Estimated by a model fitted to DFT

| formula | space group | system | functional | result |
|---|---|---|---|---|
| α-Al2O3 | - | Nb_Al substitutional defect and an interstitial Be atom side by side | ML-estimated HSE06 | charge-conserving binding energy for Nb_Al(-2) + Be_i(0) → Nb_Al–Be_i(-2) 1.61 eV |
| beta-Ga2O3 | - | Na_Ga substitution paired with a Si atom occupying a Ga site | ML-predicted HSE06 | binding energy (positive if they attract) (Na_Ga(0) + Si_Ga(+1) → Na_Ga–Si_Ga(+1)) 0.48 eV |
| diamond | - | Be substituting for C and an interstitial Be atom on neighbouring sites | estimated HSE06 | defect-pair binding energy for Be_C(0) + Be_i(+1) → Be_C–Be_i(+1) 3.06 eV |
| zinc-blende GaAs | F-43m | S on As's site next to interstitial F | surrogate HSE06 | Fermi-level-dependent binding energy at the valence band's top 0.1 eV |
| SiGe, ordered as zinc blende (the real alloy is random) | - | nearest-neighbor pair of an extra, interstitial H atom and an extra, interstitial Co atom | ML-HSE06 | binding energy (positive if they attract) (Co_i(+1) + H_i(+1) → Co_i–H_i(+2)) -0.09 eV |
| 2H-WS2 | - | interstitial lithium beside magnesium replacing a tungsten atom | ML-estimated HSE06 | binding energy at E_F = mid-gap 1.31 eV |
| wurtzite GaN | P63mc | F on N's site next to W on Ga's site | ML-HSE06 | pair binding energy for a Fermi level at the valence band's top -2.74 eV |
| InGaZnO4 | P2/m | Nb_Zn substitution beside Al in place of one Ga atom, an ordered alloy | surrogate HSE06 | binding energy (attraction positive) for Al_Ga(0) + Nb_Zn(+3) → Al_Ga–Nb_Zn(+3) 0.03 eV |
| bulk hexagonal BN | - | nearest-neighbor pair of interstitial Cr and Mg replacing a B atom | ML-estimated HSE06 | binding energy (positive if they attract) (between neutral defects) 4.42 eV |
| zinc-blende CdTe | - | Fe substituting for Cd as a nearest neighbour of the F interstitial | ML-predicted HSE06 | binding energy of the 0 complex 0.28 eV |
| alpha-quartz SiO2 | P3221 | complex of Cu on the Si site and a Hf atom occupying a Si site | ML-predicted HSE06 | pair binding energy at total charge 0 0.79 eV |
| zinc-blende GaP | - | C_Ga-Si_Ga pair | surrogate HSE06 | pair binding energy for a Fermi level at mid-gap -0.26 eV |
| Hf0.5Zr0.5O2 in hafnia's polar orthorhombic form, with Hf and Zr in alternate (001) planes | - | first-neighbour pair formed by one B atom in place of a host Zr atom and the Li_Zr substitutional defect | estimated HSE06 | pair binding energy (B_Zr(0) + Li_Zr(-1) → B_Zr–Li_Zr(-1)) 1.4 eV |
| Si2N2O | Cmc21 | O on the N site beside Lu substituting for Si | surrogate HSE06 | neutral-state association energy 5.58 eV |
| Ge-I | - | fluorine in place of one germanium atom next to tantalum substituting for germanium | ML-HSE06 | neutral binding energy 1.69 eV |
| calcium difluoride | Fm-3m, no. 225 | complex of interstitial Ni and interstitial vanadium | ML-HSE06 hybrid DFT | complex binding energy for Ni_{i}× + vanadium_{i}′ ⇌ (Ni_{i}-vanadium_{i})′ (positive if bound) 0.76 eV |
| baddeleyite (ZrO2) | - | Mo-on-Zr substitution and Ti occupying one Zr site side by side | surrogate HSE06 | binding energy (positive if they attract) (Mo_Zr(-1) + Ti_Zr(-1) → Mo_Zr–Ti_Zr(-2)) -0.11 eV |
| cubic BAs | - | F_As substitutional defect adjacent to the Ca-on-B substitution | ML-predicted HSE06 | binding energy (positive if they attract) (between neutral defects) 3.24 eV |
| C-type Y2O3 | - | interstitial sodium beside a fluorine atom occupying an oxygen site | estimated HSE06 | E_B (neutral) 0.94 eV |
| rutile TiO2 | - | vacancy of O next to interstitial Mn | ML-estimated HSE06 | energy gain upon v_O(+2) + Mn_i(+1) → v_O–Mn_i(+3) 0.46 eV |
| alpha-quartz GeO2 | P3121 | Na-on-Ge substitution and an extra Cu atom between lattice sites on neighbouring sites | ML-HSE06 | charge-neutral pair binding energy 6.17 eV |
| rutile SnO2 | P42/mnm | nearest-neighbour pair of one N atom in place of a host O atom and Sr substituting for Sn | surrogate HSE06 | binding energy at E_F = the valence band's top 2.74 eV |
| tetragonal SrTiO3 | I4/mcm | one Al atom in place of a host Sr atom and the Y_Ti substitutional defect side by side | ML-predicted HSE06 | binding energy (positive if they attract) (Al_Sr(+1) + Y_Ti(-1) → Al_Sr–Y_Ti(0)) 0.2 eV |
| MgO | Fm-3m | C in place of one O atom paired with a La_Mg substitution | ML-estimated HSE06 | fixed-charge binding energy for C_O(+6) + La_Mg(+1) → C_O–La_Mg(+7) -2.33 eV |
| cubic Sc2O3 | - | Ga on O's site next to interstitial C | ML-predicted HSE06 | binding energy (positive if they attract) (Ga_O(-1) + C_i(-1) → Ga_O–C_i(-2)) 1.42 eV |
| hexagonal La2O3 | - | Ni at a site normally held by La adjacent to the Br-on-O substitution | ML-predicted HSE06 | binding energy associated with Br_O(+1) + Ni_La(+1) → Br_O–Ni_La(+2) 1.09 eV |
| c-Si | - | complex formed by a substitutional antimony impurity and the vanadium interstitial | estimated HSE06 hybrid DFT | binding energy (positive if they attract) (Fermi level at mid-gap) -0.2 eV |
| wurtzite AlN | - | Mo-on-Al substitution next to the Cl_N substitutional defect | surrogate HSE06 | binding energy (positive if they attract) (Cl_N(+2) + Mo_Al(+2) → Cl_N–Mo_Al(+4)) -1.77 eV |
| polar orthorhombic HfO2 | - | nearest-neighbor pair of substitutional indium on the hafnium sublattice and silver on the hafnium site | estimated HSE06 | energy gain upon Ag_Hf(0) + In_Hf(0) → Ag_Hf–In_Hf(0) 0.71 eV |
| wurtzite ZnO | - | Ag in place of one Zn atom paired with Si in place of one O atom | ML-predicted HSE06 | complex binding energy for total charge -1 0.4 eV |
| 3C-SiC | F-43m | single H interstitial and the As-on-Si substitution on neighbouring sites | surrogate HSE06 | energy lowering upon pairing, As_Si(+1) + H_i(-1) → As_Si–H_i(0) 0.42 eV |
| bixbyite In2O3 | Ia-3 | F on O's site next to Fe on In's site | surrogate HSE06 | pair binding energy for a Fermi level at the conduction band's bottom 0.64 eV |